Within ML-r2SCAN+rVV10 with HSE06 band edges, monolayer WSi2N4 on Cu(110) (remark: this method failed a lab check) is found to have a Φ_Bn of 0.5 eV. Within ML-r2SCAN+rVV10 with HSE06 band edges, the Zn(0001)/MoSe2 monolayer contact (remark: this method failed a lab check) is found to have a Φ_Bn of 0.6 eV. Within ML-r2SCAN+rVV10 with HSE06 band edges, monolayer MoSSe (S side down) on Al(100) (remark: this method failed a lab check) is found to have a Φ_Bn of 0.4 eV. Within ML-r2SCAN+rVV10 with HSE06 band edges, monolayer GeS on Co(0001) (remark: this method failed a lab check) is found to have a Φ_Bn of 1.0 eV.